Estimates for ideal, clean interfaces

We ran surrogate r²SCAN+rVV10 on the I4_1/amd Sn(101)/P4/nmm Ba2OTe(001) interface (remark: this method failed a lab check: work of separation) and found that its separation work is 0.49 J/m². We ran surrogate r²SCAN+rVV10 on the P-3m1 Co2AlSi2(11-20)/Fm-3m Pd(100) interface and found that its separation work is 4.07 J/m². When the Pnma Bi2S3(100)/Pnma LaScO3(001) interface is calculated with surrogate r²SCAN+rVV10, the separation work is 0.74 J/m². We ran surrogate r²SCAN+rVV10 on Fm-3m LaBi(100) on P2/c ZnWO4(010) (remark: this method failed a lab check: work of separation) and found that its separation work is 1.29 J/m². We ran surrogate r²SCAN+rVV10 on Fm-3m ScS(100) on Pnma Ir2Si(001) and found that its separation work is 2.34 J/m². We ran surrogate r²SCAN+rVV10 on the Pm-3m TiRe(100)/I-4 Cu2ZnSnS4(100) interface (remark: this method failed a lab check: work of separation) and found that its separation work is 3.06 J/m². We ran surrogate r²SCAN+rVV10 on the P-3m1 Ta2C(01-11)/P6/mmm AlB2(0001) interface and found that its separation work is 3.63 J/m². When Al(111) on Ta2O5(100) (B-type pentoxide structure) is calculated with surrogate r²SCAN+rVV10 (remark: this method failed a lab check: a work of adhesion's change between two substrates), the ideal work of separation (W_sep) is 0.97 J/m². We ran surrogate r²SCAN+rVV10 on the Pm-3m ZrRu(111)/P-3m1 MgI2(01-11) interface (remark: this method failed a lab check: work of separation) and found that its separation work is 1.55 J/m². When the R-3m B6O(0001)/P6_322 BaAl2O4(0001) interface is calculated with surrogate r²SCAN+rVV10, the separation work is 2.45 J/m². We ran surrogate r²SCAN+rVV10 on Fm-3m TiN(100) on Pm-3m PaIr3(100) and found that its separation work is 2.77 J/m². When the Pnma Cr3C2(101)/P6_3/mmc Sr(10-11) interface is calculated with surrogate r²SCAN+rVV10, the separation work is 2.5 J/m². When the Fd-3m Ti2C(111)/P6_3/mmc Ti3AlC2(0001) interface is calculated with surrogate r²SCAN+rVV10, the separation work is 5.25 J/m². We ran surrogate r²SCAN+rVV10 on the Im-3m Ir3Ge7(100)/Fm-3m LiBr(100) interface (remark: this method failed a lab check: work of separation) and found that its separation work is 0.33 J/m². When the Fm-3m Fe3Al(100)/Fd-3m Ca2Nb2O7(110) interface is calculated with surrogate r²SCAN+rVV10 (remark: this method failed a lab check: work of separation), the separation work is 1.22 J/m². We ran surrogate r²SCAN+rVV10 on the Fd-3m HfW2(111)/P6_3/mmc Pt2Si3(0001) interface and found that its separation work is 4.54 J/m². We ran surrogate r²SCAN+rVV10 on the Pm-3m TiIr3(100)/R-3m MoB2(10-14) interface and found that its separation work is 4.58 J/m². When Fm-3m Cs2GeF6(111) on R-3m GeSb2Te4(0001) is calculated with surrogate r²SCAN+rVV10, the separation work is 0.17 J/m². We ran surrogate r²SCAN+rVV10 on the Fddd TiSi2(111)/Immm Na2PtO2(001) interface (remark: this method failed a lab check: work of separation) and found that its separation work is 0.8 J/m². We ran surrogate r²SCAN+rVV10 on P63/mmc Lu(10-10) on Fm-3m NaF(100) (remark: this method failed a lab check: work of separation) and found that its separation work is 0.78 J/m². We ran surrogate r²SCAN+rVV10 on a film of NiAl(110) on bismite-type Bi2O3(−101) (remark: this method failed a lab check: a work of adhesion's change between two substrates) and found that its ideal work of separation (W_sep) is 1.06 J/m². When P-3m1 SiTe2(01-11) on Pnma PtGe(001) is calculated with surrogate r²SCAN+rVV10, the separation work is 1.14 J/m². We ran surrogate r²SCAN+rVV10 on Fm-3m HfN(100) on P4/mmm PdHg(101) and found that its separation work is 2.29 J/m². When the Pm-3m HoMg(100)/P6_3/mmc Li3P(0001) interface is calculated with surrogate r²SCAN+rVV10 (remark: this method failed a lab check: work of separation), the separation work is 1.14 J/m². We ran surrogate r²SCAN+rVV10 on a film of CoAl(110) on N-terminated ε-Fe2N-type Ta2N(−12−11) (remark: this method has passed no lab check, and failed one on pairs that react) and found that its ideal work of separation (W_sep) is 3.6 J/m². We ran surrogate r²SCAN+rVV10 on the P6_3/mmc V2GaC(10-10)/R-3m RbDyS2(10-14) interface (remark: this method failed a lab check: work of separation) and found that its separation work is 0.89 J/m². We ran surrogate r²SCAN+rVV10 on the Pm-3m NdB6(111)/P6_3/mmc K3As(0001) interface (remark: this method failed a lab check: work of separation) and found that its separation work is 0.82 J/m². We ran surrogate r²SCAN+rVV10 on Fm-3m YH2(111) on Fm-3m LaP(100) (remark: this method failed a lab check: work of separation) and found that its separation work is 1.21 J/m². We ran surrogate r²SCAN+rVV10 on Pm-3n W(100) on P42/nmc HgI2(001) (remark: this method failed a lab check: work of separation) and found that its separation work is 1.57 J/m². We ran surrogate r²SCAN+rVV10 on Pmc21 AlInN2(100) [wurtzite (11-20)] on Pnma GdAlO3(001) and found that its separation work is 2.42 J/m². We ran surrogate r²SCAN+rVV10 on P-4m2 CdZnTe2(100) [zincblende (110)] on I-42d CuAlSe2(110) and found that its separation work is 0.36 J/m². We ran surrogate r²SCAN+rVV10 on the Fm-3m NbN(100)/P4/nmm ZrSiS(001) interface and found that its separation work is 1.26 J/m².